Estimated by a model fitted to DFT

surrogate r2SCAN+rVV10 predicts that Ac(110)/TaB$_{2}$(10-11) has a W$_{sep}$ of 2.1 J m⁻². surrogate r2SCAN+rVV10 predicts that Zr$_{2}$Si(101)/LaPd$_{3}$(100) has a W$_{sep}$ of 3.9 J m⁻². surrogate r2SCAN+rVV10 gives CuAu$_{3}$(100)/Zr$_{2}$Ni(101) a W$_{sep}$ of 3.8 J m⁻². surrogate r2SCAN+rVV10 gives Mo$_{2}$B(101)/Hf(0001) a W$_{sep}$ of 5.1 J m⁻².